# ML estimates for known or invented materials (not simulated directly)

Within ML-r2SCAN, NaCa<sub>3</sub>Y<sub>7</sub>S<sub>12</sub> [C2/m] is found to have a bulk modulus of 71 GPa.
the TaWN<sub>2</sub> (20-21) surface [P-6m2] was studied in ML-r2SCAN, where its surface energy equals 2.21 J/m^2.